Estimates, from a fitted model

# ML-estimated band gap [eV]
Rb2Sn2Zn3S8, 2.81
Zr1.86CuS2.4O1.6, 1.73
Cs0.7Rb0.3TmS2, 3.78
Ta11(ZnO6)5, 3.90
Be4Sb3, 0.66
Hg0.9Cr0.1Br2, 2.72
Pb0.05Cd0.95I2, 3.26
RhOCl, 1.63
Sr2GaReO6 (#14), 0.79
H4Eu3Si4Br4O4, 2.57
Ga2CuI8, 2.56
PbI1.96Ag0.04, 2.43
Hg3Te3W2S4, 1.16
Na2Zn(SiSe3)2, 2.96
Li2Mg0.08Be0.92H4, 5.66
Tl1.9K0.1O3, 2.32